Estimates, from a fitted model

compound | ML-estimated static dielectric constant ε(0)
Sr2SmTaO6 | 26.9
Fe2S3 | 16.9
In2SrSe4 | 11.4
Ba2HoNb0.99Ta0.01Ce0.018O6.04 | 39.6
CrCuS3 (P63cm) | 13.9
Fe2RuO5 | 21.0
La2LuNbCr2O10 | 23.6
CrTe2O5 | 11.8
Yb4Ti2Se3O7 | 22.6
RbTbO2 | 13.2
TiCrH2O5 | 16.0
GdScNiO4 | 20.1
AlSe | 8.4
GePbWO6 | 34.5
Ba3GdTaGeS9 | 18.9
NaNdNb2O7 | 43.7
GdBiO3 | 26.7
CoO8Ta2Zr | 26.3
Ca4NdGa3O10 | 13.1
Mg0.85Fe0.15O | 10.5
Ca2ZnWO6 | 22.8
Ba0.8Sr0.2Ti0.6Zr0.4O3 | 244
KCoI3 | 7.2
BaEu2Cu3P2O11 | 12.4